Estimates for ideal, clean interfaces

Calculations on cubic SrPd2(111) deposited on delafossite PtCoO2(0001) with ML-estimated r²SCAN+rVV10 yield a work of separation of 3.6 J/m².
With ML-estimated r²SCAN+rVV10, we obtain for cubic Laves phase HfMo2(110) deposited on scheelite CaWO4(001) (remark: this method failed a lab check: work of separation) a work of separation of 2 J/m².